# Neural-network predictions for real and hypothetical materials (not calculations)

At the ML-r2SCAN+rVV10 with HSE06 band edges level, NiAl(110) [Pm3̄m] on AlF₃(011̄2) [R3̄c] (remark: this method failed a lab check) shows a Schottky barrier to the conduction band of 2.51 eV.
According to ML-r2SCAN+rVV10 with HSE06 band edges, Pm-3n Nb3Te(111) on Fm-3m CaO(100) (remark: this method failed a lab check) has a Schottky barrier to the conduction band of 1.27 eV.
According to ML-r2SCAN+rVV10 with HSE06 band edges, NbRu(111) [P4/mmm] on Te₂O₅(001) [P2₁] (remark: this method failed a lab check) has a Schottky barrier to the conduction band of 0.55 eV.
At the ML-r2SCAN+rVV10 with HSE06 band edges level, Pt₃Te₄(0001) [R3̄m] on HfSiO₄(101) [I4₁/amd] (remark: this method failed a lab check) shows a Schottky barrier to the conduction band of 4.99 eV.
According to ML-r2SCAN+rVV10 with HSE06 band edges, Co₂MnSi(111) [Fm3̄m] on Cu₃TaTe₄(100) [P4̄3m] (remark: this method failed a lab check) has a Schottky barrier to the conduction band of 0.68 eV.
According to ML-r2SCAN+rVV10 with HSE06 band edges, Ir(110) [Fm3̄m] on La₂Zr₂O₇(110) [Fd3̄m] (remark: this method failed a lab check) has a Schottky barrier to the conduction band of 2.29 eV.
According to ML-r2SCAN+rVV10 with HSE06 band edges, P-62m TaN(10-11) on Fm-3m LiH(100) (remark: this method failed a lab check) has a Schottky barrier to the conduction band of 1.22 eV.
At the ML-r2SCAN+rVV10 with HSE06 band edges level, Ga(111) [Fm3̄m] on Ag₂BaSnSe₄(001) [I222], coincidence cell 3 (remark: this method failed a lab check) shows a Schottky barrier to the conduction band of 0.63 eV.